Surrogate-model predictions for real and hypothetical materials (not calculations)

Crystal & Functional & Remark & Interfacial work of separation [J m⁻²] \\
\hline
Pm-3m LaPb3(100) on Fd-3m Si(110) & ML-r²SCAN+rVV10 & this method failed a lab check & 1.79 \\
RuB$_{2}$(100) with an YScO$_{3}$(001) overlayer & ML-r²SCAN+rVV10 & this method failed a lab check & 2.51 \\
InP(110) with a LaFeO$_{3}$(100) overlayer & ML-r²SCAN+rVV10 & this method failed a lab check & 1.13 \\
I41/a CaWO4(001) on P42/mnm NiF2(110) & ML-r²SCAN+rVV10 & this method failed a lab check & 0.94 \\
Fm-3m TiN(100) on Pnma IrGe(001) & ML-r²SCAN+rVV10 & this method failed a lab check & 1.67 \\
As$_{2}$Se$_{3}$(010) with a Sb$_{2}$S$_{3}$(100) overlayer & ML-r²SCAN+rVV10 & this method failed a lab check & 0.27 \\
P-4m2 Si3Ge(112) [diamond structure (110)] on P42/nmc HfO2(100) & ML-r²SCAN+rVV10 & this method failed a lab check & 1.66 \\
Li$_{2}$Te(111) with a Mo$_{5}$Si$_{3}$(101) overlayer & ML-r²SCAN+rVV10 & this method failed a lab check & 1.09 \\
MoN(10$\bar{1}$0) with a Sb(0001) overlayer, fit 2 & ML-r²SCAN+rVV10 & this method failed a lab check & 1.08 \\
I-42d CuAlTe2(110) on P-4m2 AlInP2(100) [zincblende (110)] & ML-r²SCAN+rVV10 & this method failed a lab check & 1.52 \\
BaMg$_{2}$Bi$_{2}$(0001) with a CaMgC$_{2}$O$_{6}$(10$\bar{1}$4) overlayer & ML-r²SCAN+rVV10 & this method failed a lab check & 0.60 \\
Cu$_{3}$NbSe$_{4}$(110) with a Ba$_{3}$V$_{2}$O$_{8}$(01$\bar{1}$2) overlayer & ML-r²SCAN+rVV10 & this method failed a lab check & 0.82 \\